Estimated by a model fitted to DFT

LaSe(100) [Fm3̄m] on HoS(100) [Fm3̄m]
functional: estimated r²SCAN+rVV10
work of separation: 0.88 J/m²

P21/m ZrS3(001) on P3121 AlAsO4(01-12)
functional: estimated r²SCAN+rVV10
work of separation: 0.28 J/m²

R-3c LaCuO3(01-12) on P4/nmm ZrSiSe(001)
functional: estimated r²SCAN+rVV10
work of separation: 0.58 J/m²

W₂B(001) [I4/mcm] on Na₂S(111) [Fm3̄m]
functional: estimated r²SCAN+rVV10
remark: this method failed a lab check: work of separation
work of separation: 0.79 J/m²